Predictions of a model fitted to DFT for materials that may not exist:

* amorphous Si0.53La0.47O1.094N0.447: ML-HSE06 hybrid DFT (remark: a learned potential made the glass) predicted E_gap (incl. tail states) 4.26 eV
* amorphous Si21Ga19Ge6Se54: ML-HSE06 hybrid DFT (remark: a learned potential made the glass) predicted bandgap without tail states 2.38 eV
* amorphous S94Mg6 oxide: ML-r2SCAN meta-GGA (remark: a learned potential made the glass) predicted E_gap (incl. tail states) 4.05 eV
* amorphous As12Te31Se57: ML-r2SCAN+D3 (remark: a learned potential made the glass) predicted bandgap without tail states 1.22 eV
* amorphous (Al2O3)0.471(SiO2)0.347(La2O3)0.132(Sc2O3)0.05: ML-HSE06 hybrid DFT (remark: a learned potential made the glass) predicted E_gap (incl. tail states) 5.51 eV
* amorphous Mg53Si41Sc6 oxynitride with 30% N: ML-r2SCAN meta-GGA (remark: a learned potential made the glass) predicted E_gap (incl. tail states) 3.19 eV
* amorphous Si77Y15Al8 oxynitride with 36% N: ML-r2SCAN meta-GGA (remark: a learned potential made the glass) predicted E_gap (incl. tail states) 3.57 eV
* amorphous (GeO2)0.684(Al2O3)0.283(La2O3)0.033: ML-r2SCAN meta-GGA (remark: a learned potential made the glass) predicted E_gap (incl. tail states) 3.68 eV
* amorphous Si7As40Sb15Te38: ML-HSE06 hybrid DFT (remark: a learned potential made the glass) predicted bandgap without tail states 1.41 eV
* amorphous As6Sb6Se88: ML-r2SCAN+D3 (remark: a learned potential made the glass) predicted bandgap without tail states 1.47 eV
* amorphous Si0.56Y0.31La0.13O1.104N0.451: ML-HSE06 hybrid DFT (remark: a learned potential made the glass) predicted E_gap (incl. tail states) 4.45 eV
* amorphous Ga19As17S64: ML-r2SCAN+D3 (remark: a learned potential made the glass) predicted bandgap without tail states 1.86 eV
* amorphous Mg0.63Si0.37O1.031N0.226: ML-r2SCAN meta-GGA (remark: a learned potential made the glass) predicted E_gap (incl. tail states) 3.24 eV
* amorphous Ga46Si4S50: ML-HSE06 hybrid DFT (remark: a learned potential made the glass) predicted bandgap without tail states 2.83 eV
* amorphous As65Se35: ML-r2SCAN+D3 (remark: a learned potential made the glass) predicted bandgap without tail states 1.48 eV
* amorphous Ge26Se74: ML-r2SCAN+D3 (remark: a learned potential made the glass) predicted bandgap without tail states 1.78 eV
* amorphous Si10Sb8Te69Se8S5: ML-r2SCAN+D3 (remark: a learned potential made the glass) predicted bandgap without tail states 1.05 eV
* amorphous Ge30Sb7Se45S18: ML-r2SCAN+D3 (remark: a learned potential made the glass) predicted bandgap without tail states 1.74 eV
* amorphous Si0.64Mg0.23Sr0.13O0.907N0.489: ML-r2SCAN meta-GGA (remark: a learned potential made the glass) predicted E_gap (incl. tail states) 3.38 eV
* amorphous Si0.77Sc0.23O1.641N0.162: ML-r2SCAN meta-GGA (remark: a learned potential made the glass) predicted E_gap (incl. tail states) 3.70 eV
* amorphous Ge21Si17As10Te37S15: ML-HSE06 hybrid DFT (remark: a learned potential made the glass) predicted bandgap without tail states 1.65 eV
* amorphous (SiO2)0.57(SrO)0.394(La2O3)0.036: ML-HSE06 hybrid DFT (remark: a learned potential made the glass) predicted E_gap (incl. tail states) 5.47 eV
* amorphous Al0.82Si0.18O0.88N0.474: ML-r2SCAN meta-GGA (remark: a learned potential made the glass) predicted E_gap (incl. tail states) 3.15 eV
* amorphous Sb64Y36 oxynitride with 26% N: ML-HSE06 hybrid DFT (remark: a learned potential made the glass) predicted E_gap (incl. tail states) 3.01 eV
* amorphous Ge2Si12Se86: ML-HSE06 hybrid DFT (remark: a learned potential made the glass) predicted bandgap without tail states 2.40 eV
* amorphous Si0.79Ta0.14Al0.07O1.148N0.591: ML-HSE06 hybrid DFT (remark: a learned potential made the glass) predicted E_gap (incl. tail states) 3.48 eV
* amorphous Si9Sb14Te40Se37: ML-HSE06 hybrid DFT (remark: a learned potential made the glass) predicted bandgap without tail states 1.56 eV
* amorphous Ge32Si14Ga3S51: ML-HSE06 hybrid DFT (remark: a learned potential made the glass) predicted bandgap without tail states 2.28 eV
* amorphous Si0.87La0.13O1.36N0.384: ML-r2SCAN meta-GGA (remark: a learned potential made the glass) predicted E_gap (incl. tail states) 3.51 eV
* amorphous Al0.58Si0.37La0.05O1.064N0.414: ML-r2SCAN meta-GGA (remark: a learned potential made the glass) predicted E_gap (incl. tail states) 3.29 eV
* amorphous (TeO2)0.675(Ta2O5)0.291(Sc2O3)0.033: ML-r2SCAN meta-GGA (remark: a learned potential made the glass) predicted E_gap (incl. tail states) 2.87 eV
* amorphous Ga23Sb60S17: ML-HSE06 hybrid DFT (remark: a learned potential made the glass) predicted bandgap without tail states 1.44 eV